Estimated by a model fitted to DFT

| Compound | Method | Remark | Result |
|---|---|---|---|
| monoclinic CuNbO₃(110) on an orthorhombic AlTaO₄(010) substrate | estimated r2SCAN+rVV10 | - | work of interfacial separation 1.6 J m⁻² |
| Pnnm RuSb2(110) on P42/nmc ZrO2(100) | estimated r2SCAN+rVV10 | - | work of interfacial separation 0.68 J m⁻² |
| CuZn(110)/IrO₂(100) (rutile structure) interface | estimated r2SCAN+rVV10 | this method has passed no lab check, and failed one on pairs that react | work of separation (WoS) 2.7 J m⁻² |
| P213 CoSi(100) on P-3m1 Ta2C(0001) | estimated r2SCAN+rVV10 | - | work of interfacial separation 4.78 J m⁻² |
| β-Ta₂N(101̄0) on a cubic SrO(100) substrate | estimated r2SCAN+rVV10 | this method failed a lab check: work of separation | work of interfacial separation 2.79 J m⁻² |
| Fm-3m Pt(100) on Pnma SrY2O4(001) | estimated r2SCAN+rVV10 | this method failed a lab check: work of separation | work of interfacial separation 1.77 J m⁻² |
| orthorhombic Ag₃Sn(001) on a monoclinic CuAl(101̄) substrate | estimated r2SCAN+rVV10 | - | work of interfacial separation 1.91 J m⁻² |
| cubic SrTl(111) on a cubic YPt₃(110) substrate | estimated r2SCAN+rVV10 | - | work of interfacial separation 3.03 J m⁻² |
| fcc Al(100) on a cubic BaSnO₃(110) substrate | estimated r2SCAN+rVV10 | this method failed a lab check: work of separation | work of interfacial separation 2.07 J m⁻² |
| cubic LuPd(110) on a hexagonal NbSi₂(101̄0) substrate | estimated r2SCAN+rVV10 | - | work of interfacial separation 3.26 J m⁻² |
| cubic HoTl(110) on a cubic TmAu(110) substrate | estimated r2SCAN+rVV10 | - | work of interfacial separation 1.94 J m⁻² |
| hexagonal MnTe(0001) on a rhombohedral RbHoS₂(0001) substrate | estimated r2SCAN+rVV10 | - | work of interfacial separation 0.32 J m⁻² |